Estimates, from a fitted model

Columns: ML-estimated band gap [eV]; ML-estimated total thermal conductivity [W/(cm K)]; ML-estimated melting temperature [kelvins]; ML-estimated bulk modulus [GPa]
AlAu0.4Na0.6Se2: 2.38 0.0085 1000 30.9
La4Ge3Se6O6: 2.46 0.0153 1400 63
NaAlS2: 4.34 0.0318 1300 34.1
Ga3.36Cu0.5Se0.64: 1.02 0.117 670 58
Co2GeS4: 1.11 0.0274 1300 79
Sr3GeO4Cl2: 4.84 0.0199 1700 61
YGePO2 (C2/c): 2.05 0.0486 1600 85
RhNb0.6Sb0.4O4: 1.67 0.064 1700 217
Cs0.98K0.02Lu7Se11 (Cmce): 1.64 0.0139 1900 45.5
Sr2AgN3: 0.86 0.0276 1300 72
Rb2VCuSe4: 1.42 0.0089 1000 20.8
SmS0.08Se0.92I: 2.45 0.0095 1500 26.6
Ca2O3 (P2_1/c, No. 14): 4.65 0.056 1800 104
SiPr2Se5: 1.84 0.0095 1500 57
Na1.8H0.2P2PbO7: 4.48 0.0115 1000 46.1
Yb0.4Lu0.6ClO: 5.19 0.0462 1800 51
FeGe2(BaN)6 (P-3, No. 147): 0.61 0.0122 1300 55
Y3GaCuSe7: 1.78 0.0096 1400 61
V2BiBO8: 2.43 0.0206 1100 74
K2.98Na0.02PO4: 6.07 0.0136 1300 38.7
ZnAg2O4: 1.48 0.0489 1100 113
RbEuAsSe3: 1.54 0.0083 980 23.2
K1.96Rb0.04ZnBr4: 5.18 0.0071 710 12.7
KScSe2 (R-3m): 2.46 0.0282 1600 44.4